Estimates for ideal, clean interfaces

Formula, Functional, Remark, Separation work [J m-2]
cubic RbH(100) deposited on cubic Tl2PtCl6(100), estimated r2SCAN+rVV10, -, 0.37
hexagonal Zr5Si3(10-10) deposited on cubic ZrRh3(110), estimated r2SCAN+rVV10, -, 5.35
tetragonal NbPd3(101) deposited on tetragonal Ba3SiO5(112), estimated r2SCAN+rVV10, this method failed a lab check: work of separation, 0.67
tetragonal MoO2(100) deposited on tetragonal Sr2TiO4(001), estimated r2SCAN+rVV10, this method failed a lab check: work of separation, 0.8
orthorhombic ThS2(011) deposited on orthorhombic Sr2SnS4(010), estimated r2SCAN+rVV10, -, 0.87
cubic Ag(111) deposited on hexagonal Nb2GaC(0001), estimated r2SCAN+rVV10, -, 3.23
cubic Ir2P(110) deposited on tetragonal MgGeP2(100), estimated r2SCAN+rVV10, this method failed a lab check: work of separation, 2.48
orthorhombic ScGe(001) deposited on cubic Mo3Si(100), estimated r2SCAN+rVV10, -, 3.61
cubic CaO(100) deposited on rhombohedral IrF3(10-11), estimated r2SCAN+rVV10, -, 1.72
monoclinic Cu2SiSe3(010) deposited on tetragonal SnO2(110), estimated r2SCAN+rVV10, -, 1.03
monoclinic CaGa4O7(20-1) deposited on monoclinic Ga4GeO8(20-1), estimated r2SCAN+rVV10, -, 0.7
tetragonal Sr2Nb5O9(001) deposited on orthorhombic AgCuS(100), estimated r2SCAN+rVV10, this method failed a lab check: work of separation, 1.16